Estimated by a model fitted to DFT

ThN(100) (Fm-3m)/ZnS(10-10) (P63mc); ML-estimated r2SCAN+rVV10 (remark: this method failed a lab check: work of separation); separation work: 1.31 J m⁻²
CuZn(110)/rutile-type SiO2(110); ML-estimated r2SCAN+rVV10 (remark: this method failed a lab check: a work of adhesion's change between two substrates); ideal work of separation (W_sep): 0.64 J m⁻²
VN(100) (Fm-3m)/Ag2SO4(111) (Fddd); ML-estimated r2SCAN+rVV10 (remark: this method failed a lab check: work of separation); separation work: 0.84 J m⁻²
NbC(100) (Fm-3m)/YNiBi(110) (F-43m); ML-estimated r2SCAN+rVV10 (remark: this method failed a lab check: work of separation); separation work: 1.69 J m⁻²
P4/mmm NbIr(110) on P63/mcm Hf5Ge3(10-10); ML-estimated r2SCAN+rVV10; separation work: 4.87 J m⁻²
SrZn2As2(0001) (P-3m1)/ZnTe(111)B (F-43m); ML-estimated r2SCAN+rVV10; separation work: 0.85 J m⁻²
Fm-3m Al(100) on I4/mmm Dy2O2Te(101); ML-estimated r2SCAN+rVV10 (remark: this method failed a lab check: work of separation); separation work: 1.04 J m⁻²
Mg2SiO4(100) (Pnma)/In4Sn3O12(001) (P-1); ML-estimated r2SCAN+rVV10; separation work: 1.69 J m⁻²